Machine-learning estimates, not calculations

{"formula": "Fm-3m MgO(100) on Pm-3m CsPbBr3(100)", "xc": "ML-r2SCAN+rVV10", "work of separation [J m⁻²]": 0.4}
{"formula": "CoSn2 (110)/Pd (111) interface", "xc": "ML-r2SCAN+rVV10", "work of separation [J m⁻²]": 3.08}
{"formula": "NiB (111)/SrNbO3 (010) interface", "xc": "ML-r2SCAN+rVV10", "work of separation [J m⁻²]": 2}
{"formula": "Nb21S8 (110)/Mg (10-10) interface", "xc": "ML-r2SCAN+rVV10", "work of separation [J m⁻²]": 2.5}